Surrogate-model predictions for known or invented materials.

ML-DFT (r2SCAN) run on amorphous Zn51Mo46N3 (remark: a learned potential made the glass) finished: dens. = 8.68 g/cc
ML-DFT (r2SCAN) run on CsBi2As2S10 [C2, No. 5] finished: r2SCAN electronic dielectric constant = 6.10
ML-DFT (r2SCAN) run on intermetallic Sn3Rh2IrAl3 [P-62m, No. 189] finished: plasma energy ħω_p = 4.45 eV
ML-DFT (r2SCAN) run on Ti3Mn3CAs2 [P-62m, No. 189] finished: estimated bandgap = 0.00 eV
ML-r2SCAN with HSE06's shift run on amorphous 79.8SiO2–16.6SrO–3.6Al2O3 (mol%) (remark: a learned potential made the glass; this method failed a lab check) finished: estimated optical band gap (Tauc) = 6.73 eV
ML-DFT (r2SCAN) run on InZr3N4 [R-3m] finished: plasma energy ħω_p = 4.18 eV
ML-DFT (r2SCAN) run on Ca3Si3SnO11 [Pc] finished: electron effective mass = 0.55 m₀
ML-HSE06 with spin–orbit coupling run on ZnxCd1−xTe (x = 0.1875)/In0.4375Al0.5625As0.125Sb0.875 heterojunction on CdS0.1875Te0.8125(001) (remark: this method failed a lab check) finished: conduction band offset ΔEc (positive if lower in the first layer) = 0.07 eV
ML-DFT (r2SCAN) run on Zr6Al2ZnGa6CuSn2 [Pm] finished: plasma energy ħω_p = 2.78 eV
ML-PBEsol+U run on cubic perovskite strontium manganite finished: static dielectric constant ε0 = 106
ML-r2SCAN+rVV10 run on CsICl2(01-12) [R-3m]/Ba2SnO4(001) [I4/mmm] interface (remark: this method failed a lab check) finished: work per unit area to separate the interface into two free surfaces = 0.22 J/m²
ML-hybrid DFT (HSE06) run on cesium rubidium arsenide (CsRb2As) [Fm-3m, No. 225], V_As (remark: further charges may be stable) finished: trap level Et − Ev (+/0) = 1.40 eV
ML-r2SCAN with HSE06 band edges run on CaMg2 on CdSe(000-1) (remark: this method failed a lab check) finished: Schottky barrier Φn = -0.37 eV
ML-DFT (r2SCAN) run on crystalline Zr3VC4/a-Al2O3 interface (remark: a learned potential made the glass) finished: unrelaxed work of separation = 1.47 J/m²
ML-DFT (r2SCAN) run on manganese titanium sulfide (MnTi6S12) [C2/m, No. 12] finished: bulk modulus = 49.0 GPa
ML-DFT (r2SCAN) run on SrY5Si15Au9 [P6_3/mcm, No. 193] finished: estimated bandgap = 0.00 eV
ML-DFT (r2SCAN) run on crystalline Mo3TaC4/a-ZrO2 interface (remark: a learned potential made the glass; this method failed a lab check) finished: effective work function = 4.14 eV
ML-DFT (r2SCAN) run on titanium [P6_3/mmc, No. 194], Al as a dilute alloying solute finished: E_sol relative to the pure solute element = -1.01 eV
ML-DFT (r2SCAN) run on rubidium plutonium oxide (RbPu2O7) [P2/m, No. 10] finished: estimated bandgap = 0.47 eV
ML-r2SCAN with hybrid band edges run on a-Tm0.7In0.3O1.5 gate dielectric on AlGaAs2 (remark: a learned potential made the glass; this method failed a lab check; 4f levels left out) finished: conduction band offset ΔEc (positive if lower in the semiconductor) = -0.04 eV
ML-r2SCAN+rVV10 run on intermetallic RbAu2 [P6/mmm, No. 191] finished: E_form = -0.23 eV/atom
ML-r2SCAN+rVV10 run on Os(0001) on AlN(10−10) (wurtzite structure) (remark: this method failed a lab check) finished: reversible work per unit area to separate the interface into two free surfaces = 2.70 J/m²
ML-r2SCAN+rVV10 run on lanthanum gallium chloride (La2Ga2Cl) [P6_3/mmc, No. 194], (10-11) slab finished: electron work function = 3.21 eV
ML-DFT (r2SCAN) run on intermetallic Cu2Tc3RhSn2 [Pn-3m, No. 224] finished: bulk modulus = 203 GPa
ML-r2SCAN+rVV10 run on (310) ZnInGaSeS3 surface [P1, No. 1] finished: surface energy = 0.70 J/m²
an ML model of the study of adsorption in HSE06+D4 (starting from r2SCAN's structures) run on (011) intermetallic ZrCuPd5 surface [Pnma, No. 62] finished: adsorption energy ΔE_O calculated with HSE06+D4 = -0.04 eV
ML-DFT (r2SCAN) run on strontium palladium phosphide (SrPd4P2) [P4_2/mnm, No. 136], (110) slab finished: surface energy = 1.04 J/m²
ML-r2SCAN+rVV10 run on amorphous 76.6ZrO2–14.3Ga2O3–9.1TiO2 (mol%) (remark: a learned potential made the glass) finished: dens. = 5.31 g/cc
ML-DD-RSH-CAM run on ordered Al0.2In0.6Ga0.2P [P1, No. 1], P_Ga (remark: further charges may be stable) finished: trap level Et − Ev (+/0) = 1.22 eV
ML-r2SCAN+rVV10 with HSE06 band edges run on V(110)/CaO(001) interface finished: Schottky barrier Φn = 1.26 eV
ML-HSE06 with spin–orbit coupling run on In0.625Ga0.375As0.75P0.25/Al0.4375Ga0.5625As0.5P0.5 heterojunction on GaAs(110) (remark: this method failed a lab check) finished: valence band offset ΔEv (positive if lower in the second layer) = 0.55 eV
ML-r2SCAN+rVV10 run on arsenic triselenide [P2_1/c, No. 14], V_As^{0}, As-rich regime finished: formation energy E_f = 1.59 eV